Nb$_{2}$O$_{9}$Sr$_{4}$ (P6$_{3}$/m)
functional: ML-r2SCAN meta-GGA
hole effective mass m$_{p}$*: 7.7 m0

a-Ba$_{40}$Ag$_{39}$As$_{21}$
functional: ML-r2SCAN meta-GGA
remark: a learned potential made the glass
ε$_{s}$: 20.0

monolayer BiOCl on ZrSiSe
functional: ML-r2SCAN+rVV10 with HSE06 band edges
remark: this method failed a lab check
Schottky barrier to the conduction band: 0.22 eV

Al$_{2}$N$_{2}$O$_{3}$SrTi (P2$_{1}$2$_{1}$2$_{1}$), (001) face, from the bulk band edges
functional: ML-r2SCAN meta-GGA
ionization potential (IP): 4.98 eV

C12H10Li2P4O10 (P21/m)
functional: ML-HSE06 hybrid DFT
estimated bandgap: 4.95 eV

CdN$_{2}$Ti (R$\bar{3}$m)
functional: ML-HSE06 hybrid DFT
clamped-ion dielectric permittivity ε(∞): 10.3

PbPt$_{2}$S$_{3}$ (R$\bar{3}$m)
functional: ML-r2SCAN+rVV10
CBM effective mass: 0.38 m0

Na$_{6}$S$_{5}$Se (P3), substitutional Mg on the Na site
functional: ML-r2SCAN+rVV10 with HSE06 band edges
remark: further charges may be stable
donor level (+1/0) above E$_{v}$: 1.78 eV

Pt$_{3}$Ta (Pm$\bar{3}$m), neutral missing Ta atom, at the Ta-rich extreme
functional: ML-r2SCAN meta-GGA
ΔE$_{f}$: -0.16 eV

LaSe$_{4}$Sn$_{3}$ (P6$_{3}$/mmc), neutral missing Se atom, at the Se-rich extreme
functional: ML-r2SCAN+rVV10
ΔE$_{f}$: 2.20 eV

HNaO$_{9}$Si$_{3}$Sr$_{2}$ (P$\bar{1}$), Si interstitial
functional: ML-r2SCAN with HSE06 band edges
remark: further charges may be stable
acceptor level (0/-1) above E$_{v}$: 4.90 eV

orthorhombic RbO (011)/rhombohedral Ca$_{2}$PI (0001) heterojunction
functional: ML-r2SCAN+rVV10 with HSE06 band edges
E$_{v}$(RbO) - E$_{v}$(Ca$_{2}$PI): 1.28 eV

CaMg$_{3}$O$_{8}$S$_{2}$ (C2/c)
functional: ML-r2SCAN+rVV10
estimated bandgap: 4.93 eV

zinc-blende ClK, (110) face
functional: ML-r2SCAN+rVV10
ionization potential (IP): 6.41 eV

Tl7InFeBi7O24 (P-1)
functional: ML-r2SCAN+U
E$_{form}$: -1.16 eV atom⁻¹

Mn$_{2}$Rh (I4/mmm), (105) face
functional: ML-r2SCAN meta-GGA
specific surface energy: 2.01 J m-2